Machine-learning estimates, not calculations

At the ML-estimated r²SCAN+rVV10 level, Au(111) on Al2O3(01−12) (corundum structure) (remark: this method failed a lab check: a work of adhesion's change between two substrates) shows a W_sep of 0.85 J/m^2. According to ML-estimated r²SCAN+rVV10, a film of orthorhombic Sr2Sn(101) on orthorhombic GeS(100) has a W_sep of 1.04 J/m^2. At the ML-estimated r²SCAN+rVV10 level, Fm-3m Rh(100) on Fd-3m PrPt2(110) shows a W_sep of 4.21 J/m^2. At the ML-estimated r²SCAN+rVV10 level, a film of oP10-CrB4(001) on B2 ErMg(111) shows a W_sep of 3.73 J/m^2. According to ML-estimated r²SCAN+rVV10, a film of B2 YAg(110) on rhombohedral RbTbS2(10-14) (remark: this method failed a lab check: work of separation) has a W_sep of 1.19 J/m^2. At the ML-estimated r²SCAN+rVV10 level, a film of rhombohedral RbErS2(0001) on tetragonal PtS(100) shows a W_sep of 0.69 J/m^2. At the ML-estimated r²SCAN+rVV10 level, a film of rhombohedral NaInS2(10-14) on tetragonal RbN3(112) shows a W_sep of 0.33 J/m^2. At the ML-estimated r²SCAN+rVV10 level, a film of C15 ZrW2(110) on rhombohedral MgTiO3(01-12) (remark: this method failed a lab check: work of separation) shows a W_sep of 2.34 J/m^2.